{"formula": "SiSeO4", "sg": "Pnnm", "xc": "ML-r2SCAN", "predicted smallest direct gap [eV]": 4.89}
{"formula": "RaAl5Te8", "sg": "P-42m", "xc": "ML-HSE06+D3", "predicted smallest direct gap [eV]": 1.55}